Estimates, from a fitted model

# ML-estimated thermal conductivity [W/(cm K)]; ML-estimated volume per atom [Å³]; ML-estimated formation enthalpy [eV/atom]; ML-estimated linear thermal expansion coefficient [10⁻⁶/K]
ErMg2P2 [#164] is 0.054 20.8 -1.14 11.4
PdCl is 0.057 20.4 -0.47 24.6
FeP3 is 0.18 13.95 -0.41 7.8
RbSrPS4 is 0.011 26.9 -1.38 22.8
GdGa10.1Cu1.9 [#139] is 0.24 17.25 -0.27 16.9
SrCuS2 is 0.015 20.9 -1.28 15.4
SrTi5B2N2O11 is 0.028 11.05 -2.87 8.1
Mg0.93Cu0.07S is 0.034 17.69 -1.64 15.3
Co3Ge2Te6 is 0.016 23.3 -0.19 14.2
ZrTeH2O6 is 0.040 10.48 -1.91 9.0
AgLuSO is 0.018 16.56 -2.11 12.9
Sr3In2S7 is 0.011 25.2 -1.59 12.2
Tb2S2(CN2) [#164] is 0.043 18.83 -1.60 8.5
NiH6Li4O6 is 0.040 8.01 -1.51 21.5
Ni2.25Nb0.75Sn is 0.070 14.45 -0.32 11.6
TaOCl3 is 0.011 23.4 -1.95 23.0
NiSb3 is 0.21 23.1 -0.17 11.8
SmAgGe is 0.020 21.2 -0.68 13.6
Be3CdSe4 is 0.060 19.36 -0.84 7.9
GaTi2HO6 [#2] is 0.034 10.50 -2.67 8.1
Nb4SnTe4 [#55] is 0.012 25.5 -0.48 11.8
Cs2SnS3 is 0.0076 35.8 -1.16 25.2
PdCr2F8 is 0.029 12.67 -2.54 14.5
SrYCoS4 is 0.018 22.1 -1.75 12.9
Bi1.81Sb0.19S3 [#62] is 0.0072 25.0 -0.31 16.7
Ba2SrAl2As4 is 0.011 28.1 -1.10 12.7
KZnN is 0.067 17.17 -0.19 19.1
CsNa5S3 is 0.019 25.8 -1.28 31.1
Sr0.39Mn0.61Te is 0.016 30.4 -1.05 14.6
AuP2 is 0.027 18.55 -0.13 10.7
Sc2OF2 is 0.055 12.78 -3.49 13.7
Bi4Ir3O12 is 0.055 12.95 -1.09 8.2